Estimated by a model fitted to DFT

crystal, theory, remark, work of separation [J/m²]
Mn2Au (103) on Cr3C (011), ML-estimated r²SCAN+rVV10, -, 3.9
GaP (111)B on HgF2 (111), ML-estimated r²SCAN+rVV10, -, 2.2
Sr-terminated SrZrO3 (010)–Ni (111) interface, ML-estimated r²SCAN+rVV10, this method failed a lab check: a work of adhesion's change between two substrates, 1.3
LaPb3 (110) on Rb2Se (111), ML-estimated r²SCAN+rVV10, this method failed a lab check: work of separation, 0.5
P6/mmm YB2(10-11) on Cmcm NiB(111), ML-estimated r²SCAN+rVV10, -, 3.1
I4/mmm NbGa3(101) on C2/m Nb2Se(001), ML-estimated r²SCAN+rVV10, -, 1.6
Pt2Ge (10-10) on FeAl6 (001), ML-estimated r²SCAN+rVV10, -, 3.8
Pt2Si (100) on Ti2InN (0001), ML-estimated r²SCAN+rVV10, -, 4.6
P-4m2 InGaAs2(112) [zincblende (110)] on Fm-3m Ba2MgWO6(110), ML-estimated r²SCAN+rVV10, -, 0.7
Pm-3m NbRh3(100) on P212121 As2O5(100), ML-estimated r²SCAN+rVV10, this method failed a lab check: work of separation, 3.1
LuS (100) on LaCu2 (10-11), ML-estimated r²SCAN+rVV10, -, 1.3
Nb2Se3 (10-1) on MnPd (110), ML-estimated r²SCAN+rVV10, -, 1.4
Gd2BiO2 (101) on TiSe (10-10), ML-estimated r²SCAN+rVV10, -, 1
R-3 La4Ti3O12(10-14) on Pnma CaZrO3(010), ML-estimated r²SCAN+rVV10, -, 1.6
NbB2 (10-11) on AuSn (0001), ML-estimated r²SCAN+rVV10, -, 2.1
ThN (100) on ZrIr3 (100), ML-estimated r²SCAN+rVV10, -, 4